Task: estimate the ML-r²SCAN+rVV10 result for C10H6B2N4F4 [P2].
Answer: hole mass 2.96 m0

Q: What does ML-r²SCAN give for an InScTe3(100) slab [Pnma]?
A: The ionization energy is 5.47 eV.